Estimated by a model fitted to DFT

Crystal	Case	Functional	Result
monoclinic HfO2	complex of a Si_Hf substitution and a Te atom occupying an O site	surrogate HSE06	energy released by the reaction Si_Hf(0) + Te_O(+6) → Si_Hf–Te_O(+6) 2.97 eV
wurtzite GaN	interstitial Cu adjacent to the Ga monovacancy	ML-HSE06	binding energy for v_Ga(-2) + Cu_i(+1) → v_Ga–Cu_i(-1) 3.94 eV